Surrogate-model predictions

When the Ca(111)–ZrSiO4(101) (zircon structure) interface is calculated with ML-predicted r2SCAN+rVV10 (remark: this method failed a lab check: a work of adhesion's change between two substrates), the ideal work of separation is 1.66 J m-2.
We ran ML-predicted r2SCAN+rVV10 on a film of MgF2(100) on AuBr(001) and found that its ideal work of separation is 0.14 J m-2.
We ran ML-predicted r2SCAN+rVV10 on Fm-3m LiI(110) on F-43m BAs(110) and found that its ideal work of separation is 0.26 J m-2.
We ran ML-predicted r2SCAN+rVV10 on a film of LaMg3(111) on Cr2AlC(0001) and found that its ideal work of separation is 2.98 J m-2.
When CuAu(101) on SnO2(110) (rutile structure) is calculated with ML-predicted r2SCAN+rVV10 (remark: this method failed a lab check: a work of adhesion's change between two substrates), the ideal work of separation is 1.42 J m-2.
When a film of Cu6Sn5(100) on KTaO3(110) is calculated with ML-predicted r2SCAN+rVV10 (remark: this method failed a lab check: work of separation), the ideal work of separation is 0.81 J m-2.
When a film of Ni2B(110) on LaCd(111) is calculated with ML-predicted r2SCAN+rVV10, the ideal work of separation is 3.27 J m-2.
When a film of Cu2SnTe3(010) on Sn(100) is calculated with ML-predicted r2SCAN+rVV10, the ideal work of separation is 0.55 J m-2.
We ran ML-predicted r2SCAN+rVV10 on a film of Pd4Se(001) on Ar(111) (remark: this method failed a lab check: work of separation) and found that its ideal work of separation is 0.22 J m-2.
We ran ML-predicted r2SCAN+rVV10 on a film of RuAl(100) on Nd2O2Se(0001) (remark: this method failed a lab check: work of separation) and found that its ideal work of separation is 2.26 J m-2.
We ran ML-predicted r2SCAN+rVV10 on a film of TiRe(110) on ThN(111) and found that its ideal work of separation is 3.83 J m-2.
When P63mc ZnS(10-10) [4H polytype] on C2221 Y3TaO7(110) is calculated with ML-predicted r2SCAN+rVV10, the ideal work of separation is 1.05 J m-2.
When a film of V3Ge(110) on AlTaO4(010) is calculated with ML-predicted r2SCAN+rVV10 (remark: this method failed a lab check: work of separation), the ideal work of separation is 2.44 J m-2.
When a film of Mo3Ga(111) on InSe(0001) (P63/mmc) is calculated with ML-predicted r2SCAN+rVV10 (remark: this method failed a lab check: work of separation), the ideal work of separation is 1.52 J m-2.
We ran ML-predicted r2SCAN+rVV10 on a film of Ti2AlC(0001) on ScNi2(111) and found that its ideal work of separation is 4.61 J m-2.
When a film of NbIr(110) on Ti3AlN(110) is calculated with ML-predicted r2SCAN+rVV10, the ideal work of separation is 5.01 J m-2.
When P4/mbm Ta3B2(110) on P63/mmc Hf2S(0001) is calculated with ML-predicted r2SCAN+rVV10, the ideal work of separation is 5.24 J m-2.
We ran ML-predicted r2SCAN+rVV10 on a film of Gd2BiO2(103) on Mn2Au(001) and found that its ideal work of separation is 2.16 J m-2.
When a film of Mo2C(010) on Ti3Se4(10-10) is calculated with ML-predicted r2SCAN+rVV10, the ideal work of separation is 2.24 J m-2.
We ran ML-predicted r2SCAN+rVV10 on a film of W2C(111) on Na(110) and found that its ideal work of separation is 1.54 J m-2.
When a film of Ti8C5(01-12) on Si(100) is calculated with ML-predicted r2SCAN+rVV10 (remark: this method failed a lab check: work of separation), the ideal work of separation is 2.58 J m-2.
When a film of V(110) on La2Hf2O7(110) is calculated with ML-predicted r2SCAN+rVV10 (remark: this method failed a lab check: work of separation), the ideal work of separation is 1.46 J m-2.
We ran ML-predicted r2SCAN+rVV10 on a film of InGaN2(100) [wurtzite (11-20)] on Co3O4(100) and found that its ideal work of separation is 2.91 J m-2.
We ran ML-predicted r2SCAN+rVV10 on a film of TiRu(110) on Mg2Ge(110) (remark: this method failed a lab check: work of separation) and found that its ideal work of separation is 3.3 J m-2.
When a film of PtTe2(0001) on Hf5Al3N(0001) is calculated with ML-predicted r2SCAN+rVV10, the ideal work of separation is 1.91 J m-2.
When a film of HfSiS(001) on Hf2Te(100) is calculated with ML-predicted r2SCAN+rVV10, the ideal work of separation is 1.18 J m-2.
We ran ML-predicted r2SCAN+rVV10 on a film of VB2(10-11) on RbTbS2(10-14) (remark: this method failed a lab check: work of separation) and found that its ideal work of separation is 0.84 J m-2.
When a film of TiB(101) on RbI(110) is calculated with ML-predicted r2SCAN+rVV10 (remark: this method failed a lab check: work of separation), the ideal work of separation is 1.02 J m-2.
We ran ML-predicted r2SCAN+rVV10 on a film of Sc2S3(001) on K2O(111) and found that its ideal work of separation is 1.12 J m-2.
We ran ML-predicted r2SCAN+rVV10 on a film of Li(110) on Hf2Ge(112) and found that its ideal work of separation is 1.94 J m-2.
When a film of LaCd(110) on LaOF(100) is calculated with ML-predicted r2SCAN+rVV10 (remark: this method failed a lab check: work of separation), the ideal work of separation is 1.59 J m-2.
We ran ML-predicted r2SCAN+rVV10 on Pmmn Cu3Sn(001) on I-42d CuInS2(103) (remark: this method failed a lab check: work of separation) and found that its ideal work of separation is 1.21 J m-2.